{"compound": "non-crystalline Si-C-H (20 at.% C and 9 at.% H, balance Si, 2.501 g/cm3)", "method": "ML-r2SCAN+rVV10", "remark": "a learned potential made the glass", "per-atom formation energy [eV/atom]": 0.23}
{"compound": "YSc4Rh5", "space_group": "P4/mmm", "system": "(103) surface", "method": "ML-r2SCAN", "WF [eV]": 3.66}